Crystal; Symmetry; Case; Functional; Remark; Result
Sc12Co6Ga; Im-3, cubic; -; ML-DFT (r2SCAN); -; bare plasma frequency ωpl 1.45 eV
Ti5N2(001) surface; C2/c, monoclinic; -; ML-r2SCAN+rVV10; -; workfunction 3.57 eV
huntite-type YSc3(BO3)4(01-12) surface; -; -; ML-DFT (r2SCAN); -; IP 6.84 eV
ordered Tl3Te1.5Se0.5; C2/m, monoclinic; neutral Se vacancy (VSe), selenium-rich environment; ML-DFT (r2SCAN); -; E_f 1.90 eV
tetragonal SrHCl (001) with a tetragonal AlInAs2 (100) [zincblende (110)] overlayer, fit 2; -; -; ML-r2SCAN+rVV10 with HSE06 band edges; -; valence band offset of AlInAs2 with respect to SrHCl 1.94 eV
amorphous Si97Sr3 oxynitride with 13% N; -; -; ML-DFT (r2SCAN); a learned potential made the glass; predicted bandgap energy with band tails included 3.94 eV
C18H15Br2NO2; Pc, monoclinic; -; ML-r2SCAN+rVV10; -; predicted bandgap energy 2.92 eV
SrCaFe2Si2; P4mm; -; ML-DFT (r2SCAN); -; formation enthalpy -0.31 eV atom⁻¹
Ba5Sn5Sb6S4; P6_3/mmc, hexagonal; neutral Sb vacancy (VSb), antimony-rich environment; ML-DFT (r2SCAN); -; E_f 1.20 eV
Ge0.53S0.2Sb0.15Te0.12 glass; -; -; ML-r2SCAN+rVV10; a learned potential made the glass; tensile modulus 43.2 GPa
tetragonal Ti5Se4 (110) deposited on cubic PbS (100); -; -; ML-r2SCAN+rVV10; this method failed a lab check; work of separation 0.68 J/m2
La4Tm9Co6Ge19; Cmmm, orthorhombic; -; ML-DFT (r2SCAN); -; direction-averaged coefficient of linear thermal expansion (CLTE) at room temperature 11.6 10⁻⁶/K
Li2Pr2Ge3; Cmcm, orthorhombic; -; ML-DFT (r2SCAN); -; incompressibility 64 GPa
NdTbGaAuO6; P2_1, monoclinic; -; ML-hybrid DFT (HSE06); -; static dielectric constant 17.2
CaScHf3N5; P6_3mc, hexagonal; neutral N vacancy (VN), nitrogen-rich environment; ML-DFT (r2SCAN); -; E_f 4.20 eV
amorphous Sb27As39In11S23; -; -; ML-r2SCAN with HSE06's shift; "a learned potential made the glass; this method failed a lab check"; predicted Tauc gap 0.47 eV